Machine-learning estimates for known or invented materials:

crystal	space group	functional	direct contribution to the absorption coefficient at 589 nm [per μm]
C₁₅H₈FPO₂	P1̄	ML-r2SCAN+rVV10 shifted to the HSE06 gap	0